Estimates for ideal, clean interfaces

cubic NiMnSb (111) on hexagonal SrPd$_{5}$ (10$\bar{1}$0) by ML-estimated r2SCAN+rVV10 -> work of separation per unit area 3.92 J/m2
Fm-3m MnS(100) on P21 HfZrO4(001) [ferroelectric hafnia (100)] by ML-estimated r2SCAN+rVV10 -> work of separation per unit area 1.53 J/m2
CsCl-type ThTe (110) on cubic CsPbF$_{3}$ (110) by ML-estimated r2SCAN+rVV10 (remark: this method failed a lab check: work of separation) -> work of separation per unit area 1.16 J/m2
bcc Nb (110) on cubic Ta$_{3}$Al$_{2}$C (100) by ML-estimated r2SCAN+rVV10 -> work of separation per unit area 4.4 J/m2
Fd-3m Ge(110) on I41/amd BaCu2O2(100) by ML-estimated r2SCAN+rVV10 -> work of separation per unit area 1.01 J/m2
Rh(001) on N-ended Ti3AlN(111) (antiperovskite structure) by ML-estimated r2SCAN+rVV10 (remark: this method has passed no lab check, and failed one on pairs that react) -> interface separation energy 4.65 J/m2
tetragonal BaNb$_{4}$O$_{6}$ (001) on tetragonal LaCuOSe (100) by ML-estimated r2SCAN+rVV10 (remark: this method failed a lab check: work of separation) -> work of separation per unit area 1.47 J/m2
Imm2 Cu2SnTe3(010) on P6222 NbSi2(0001) by ML-estimated r2SCAN+rVV10 -> work of separation per unit area 1.56 J/m2
tetragonal CuAl$_{2}$ (101) on cubic LaSn$_{3}$ (100) by ML-estimated r2SCAN+rVV10 -> work of separation per unit area 1.7 J/m2
cubic YSe (100) on MoSi2-type TaNi$_{2}$ (001) by ML-estimated r2SCAN+rVV10 -> work of separation per unit area 2.14 J/m2
Pnma YScO3(110) on Pnna BiTaO4(010) by ML-estimated r2SCAN+rVV10 -> work of separation per unit area 1.25 J/m2
Im-3m Cs(100) on P21/c NdSe2(100) by ML-estimated r2SCAN+rVV10 (remark: this method failed a lab check: work of separation) -> work of separation per unit area 0.86 J/m2
P63/mmc AlTi4N3(0001) on P4/mbm Nb3B2(110) by ML-estimated r2SCAN+rVV10 -> work of separation per unit area 5.32 J/m2
rhombohedral CsICl$_{2}$ (01$\bar{1}$2) on hexagonal YCuO$_{2}$ (11$\bar{2}$0) by ML-estimated r2SCAN+rVV10 -> work of separation per unit area 0.6 J/m2
Rh2O3(100)/Cu2ZnGeS4(001) junction by ML-estimated r2SCAN+rVV10 -> work of separation per unit area 1.54 J/m2
TaN (10$\bar{1}$0) [P$\bar{6}$2m] on rhombohedral B$_{6}$P (0001) by ML-estimated r2SCAN+rVV10 (remark: this method failed a lab check: work of separation) -> work of separation per unit area 5.15 J/m2